Properties predicted by machine learning for known or invented materials (not simulated directly)

When the point defect Sb_Se in Nb2PSe10 (P2_12_12, orthorhombic) is calculated with ML-HSE06 (remark: further charges may be stable), the E(1-/0) - E_VBM is 0.96 eV.
We ran ML-r2SCAN on SmPdCd(108) (Amm2, orthorhombic) and found that its surface energy σ is 1.07 J/m2.